Values estimated by a neural network for materials that may not exist.

[ML-r²SCAN+rVV10] tetragonal Nb5Te4(110) grown on zinc-blende AlSb(110) (remark: this method failed a lab check): work of separation = 0.49 J/m²
[ML-r²SCAN] amorphous (TeO2)0.72(WO3)0.15(ZnO)0.13 (remark: a learned potential made the glass): static dielectric constant = 21.8
[ML-r²SCAN+rVV10] bilayer of Mg2Al2S5 (remark: this method failed a lab check): work of separation = 0.246 J/m²
[ML-r²SCAN] Hf2Zr6C7 [Fm-3m]: shear modulus = 162 GPa
[ML-r²SCAN] Ca5Ge3 [P63/mcm]: resistivity at 300 K = 153 μΩ cm
[ML-r²SCAN] Ca2AlCrF11 [C2/m]: predicted band gap = 0.83 eV
[ML-HSE06] (001) Bi6B4Te6O9 surface [P4/nmm], from the bulk band edges: ionization potential = 4.99 eV
[ML-r²SCAN] (10-1) FeCo6In3 surface [P21/m]: work function = 4.32 eV
[ML-r²SCAN+D4] Ti2TeS2 [Cm]: predicted band gap = 0.00 eV
[ML-r²SCAN+rVV10] CuAu(101) coating on anti-rutile-structured Ti2N(110) (remark: this method failed a lab check): work of separation = 3.18 J/m²
[ML-r²SCAN+rVV10] MgAl2SiAs4 [Pmn21], temperature: 300: mean lattice thermal conductivity with one isotope of each element at 300 K by the Boltzmann equation in r2SCAN = 28.1 W/(m K)
[ML-r²SCAN] alpha-W, dilute limit of Cu doping: heat of solution from its element = 1.63 eV